Estimates for ideal, clean interfaces

crystal	theory	remark	interfacial work of separation [J/m²]
ZrMo2(111) grown on Ni3N(0001)	ML-predicted r2SCAN+rVV10	-	5.27
AlB2(10-12) grown on Ti5Si4(001)	ML-predicted r2SCAN+rVV10	-	3.3
LaCd(100) grown on Pt2Ge(10-10)	ML-predicted r2SCAN+rVV10	-	3.94
LaS(100) grown on MoP(0001)	ML-predicted r2SCAN+rVV10	-	2.67
Fm-3m HoTe(100) on Pm-3n V3Sn(100)	ML-predicted r2SCAN+rVV10	-	1.79
CuZn(110) coating on NbSi2(0001) (C40 structure)	ML-predicted r2SCAN+rVV10	this method has passed no lab check, and failed one on pairs that react	3.15
NbPd3(112) grown on CuGaSe2(103)	ML-predicted r2SCAN+rVV10	this method failed a lab check: work of separation	2.15
NiSi2(110) grown on PbSb2O6(11-20)	ML-predicted r2SCAN+rVV10	this method failed a lab check: work of separation	2.23
Cmcm ScSi(111) on F-43m GaN(110)	ML-predicted r2SCAN+rVV10	this method failed a lab check: work of separation	2.7
P6/mmm VB2(10-11) on Fm-3m Pt(100)	ML-predicted r2SCAN+rVV10	-	4.39
Hf(0001) grown on rhombohedral LaAlO3(01-12)	ML-predicted r2SCAN+rVV10	this method failed a lab check: work of separation	2.1
Pm-3m YMg(100) on P6/mmm YB2(10-11)	ML-predicted r2SCAN+rVV10	-	2.23
NdHg(110) grown on MnAs(10-10)	ML-predicted r2SCAN+rVV10	-	1.76
Fd-3m Lu2Sn2O7(110) on F-43m LiAlGe(110)	ML-predicted r2SCAN+rVV10	-	1.42
LaSe(100) grown on Na2PtO2(010)	ML-predicted r2SCAN+rVV10	this method failed a lab check: work of separation	1.06
Nb(110) coating on Ti2N(101) (anti-rutile structure)	ML-predicted r2SCAN+rVV10	this method has passed no lab check, and failed one on pairs that react	3.63